formula; symmetry; case; functional; remark; result
NiP2TeO9; Pnma; -; ML-hybrid DFT (HSE06); -; electronic contribution to the dielectric constant 3.03
Ca1 Mg1 Sb1; Pnma, #62; -; ML-hybrid DFT (HSE06); -; predicted Eg 0.00 eV
Bi; R-3m; dilute Mg solute; ML-r²SCAN+rVV10; -; enthalpy of solution from the pure element 0.38 eV
amorphous tin-zirconium alloy (54 at.% Sn and 46 at.% Zr); -; -; ML-DFT (r2SCAN); "a learned potential made the glass; the modulus is about 15% above a fully relaxed glass's"; Young's modulus of elasticity 75 GPa
In1 Li1 Si1 Te4; I-4, #82; -; ML-HSE06 with spin-orbit coupling where it matters, averaged at 300 K, over all directions; -; HSE06 mean hole effective mass mh* 0.64 m₀
O10 Ta3 U1 (013); Fddd, #70; -; ML-r²SCAN+U; -; γ_surf 0.99 J m⁻²
Ga2 Te3; Cc, #9; Mg substituting for Ga, defect formation energy minimized over growth conditions; ML-r²SCAN+rVV10 with HSE06 band edges; further charges may be stable; defect formation energy at mid-gap 0.26 eV
B6 C1 P6 Si1 (01-18); R3m, #160; -; ML-r²SCAN+rVV10; -; IP 5.50 eV